Machine-learning estimates, not calculations

With ML-hybrid DFT (HSE06), we obtain for a nearest-neighbor Ag_C–Al_Si pair in 4H-SiC a binding energy Eb (positive = bound) for neutral defects of 1.95 eV.
With ML-hybrid DFT (HSE06), we obtain for Ba on In's site next to Ga on In's site in bixbyite In2O3 (Ia-3) a binding energy Eb (positive = bound) for neutral defects of 0.63 eV.
Calculations on Ba on Si's site next to interstitial H in α-quartz SiO2 (P3221) with ML-estimated hybrid DFT (HSE06) (remark: shallow levels aren't counted) yield an E(+/0) - E_VBM of 1.67 eV.
With ML-DFT (r2SCAN), we obtain for the selenium–vacancy pair moving on the oxygen sublattice in monoclinic ZrO2 (doubly positive) a migration barrier of 2.57 eV.
With surrogate DFT (r2SCAN), we obtain for Ge migration by the interstitial mechanism in HfSiO4 (I41/amd) (zircon-type, charge -2) a migration barrier of 0.76 eV.
Calculations on N on Si's site next to interstitial Cr in diamond cubic Si (Fd-3m) with ML-hybrid DFT (HSE06) yield a binding energy Eb (positive = bound) for N_Si⁰ + Cr_i⁺ → (N_Si-Cr_i)⁺ of 1.19 eV.
Calculations on Na on Ga's site next to Si on As's site in zinc-blende GaAs (F-43m) with estimated hybrid DFT (HSE06) (remark: shallow levels aren't counted) yield an E(2-/3-) - E_VBM of 1.2 eV.
With ML-hybrid DFT (HSE06), we obtain for a nearest-neighbor As_O–Cu_i pair in sapphire (Al2O3) (remark: shallow levels aren't counted) an E(3+/2+) - E_VBM of 1.66 eV.
With estimated hybrid DFT (HSE06), we obtain for a nearest-neighbor Be_Zn–N_i pair in zincblende ZnS (remark: shallow levels aren't counted) an E(2+/+) - E_VBM of 0.29 eV.
With ML-predicted hybrid DFT (HSE06), we obtain for Ba on Ga's site next to a vacancy of N in wurtzite GaN (P63mc) a binding energy Eb (positive = bound) for Fermi level in the middle of the gap of 2.11 eV.
Calculations on Ni on Y's site next to interstitial O in cubic Y2O3 (Ia-3) with estimated hybrid DFT (HSE06) yield a binding energy Eb (positive = bound) for neutral defects of 0.71 eV.
With surrogate hybrid DFT (HSE06), we obtain for a nearest-neighbor La_Ce–P_Ce pair in ceria (CeO2) (remark: shallow levels aren't counted) an E(0/2-) - E_VBM of 3.14 eV.
With estimated hybrid DFT (HSE06), we obtain for Re on Mo's site next to interstitial Cl in 2H-MoS2 (P63/mmc) a binding energy Eb (positive = bound) for Re_Mo⁺ + Cl_i⁺ → (Re_Mo-Cl_i)²⁺ of -0.25 eV.
Calculations on a nearest-neighbor Be_Al–Ni_i pair in wurtzite AlN with surrogate hybrid DFT (HSE06) (remark: shallow levels aren't counted) yield an E(+/0) - E_VBM of 2.07 eV.
Calculations on helium interstitial migration in β-Ga2O3 (net charge 0) with surrogate hybrid DFT (HSE06) yield a migration barrier of 0.53 eV.
With estimated hybrid DFT (HSE06), we obtain for a nearest-neighbor Ti_Hf–W_Zr pair in monoclinic ordered Hf0.5Zr0.5O2 (Pc, No. 7) (ordered alloy) (remark: shallow levels aren't counted) an E(2+/+) - E_VBM of 3.21 eV.